Values estimated by a neural network (not simulated directly)

compound; symmetry; system; method; change of the net moment by a vacancy [μB]
hexagonal LaAg2; P63/mmc; point defect Vac(La)^0; ML-r²SCAN; 0.00